Calculated results with some random noise added

approximate HSE06 predicts that the vacancy-vacancy pair (V_{O}–V_{O}) in baddeleyite-type hafnium oxide has an association energy (V_{O} (q = +2) + V_{O} (q = +2) ⇌ (V_{O}–V_{O}) (q = +4), positive means attraction) of -0.9 eV.